Within ML-r2SCAN+rVV10 with HSE06 band edges, a S vacancy in SO (space group P1) (at the chemical potential limit most favorable to the defect) (remark: further charges may be stable) is found to have a formation energy for EF in the middle of the band gap of 0.58 eV.
O vacancy in Cu2MgGeO4 (space group I-42m) (in the growth that favours it most) was studied in ML-r2SCAN with HSE06 band edges (remark: further charges may be stable), where its formation energy for EF in the middle of the band gap equals 1.67 eV.
A P substitutional on Te in Sc2Te3 (space group Fddd) (at the chemical potential limit most favorable to the defect) was studied in ML-r2SCAN with HSE06 band edges (remark: further charges may be stable), where its formation energy for EF in the middle of the band gap equals 0.66 eV.
Within ML-r2SCAN with HSE06 band edges, Te on the O site in TiTePbO6 (space group Pmna) (at the chemical potential limit most favorable to the defect) (remark: further charges may be stable) is found to have a formation energy for EF in the middle of the band gap of 3.79 eV.